Neural-network predictions for materials that may not exist (not calculations)

ML-r²SCAN+rVV10 gives N<sub>2</sub>OSe<sub>2</sub> [C2/m] an elastic anisotropy (universal index) of 7.1.

ML-r²SCAN+rVV10 gives NaCsTe<sub>12</sub>H<sub>3</sub>Cl<sub>3</sub> [R3m] an elastic anisotropy (universal index) of 1.13.